Ba₂Ga₂Se₇ in C2/c | ML-DFT-r2SCAN | vibrational free energy (600 K): -208 meV/atom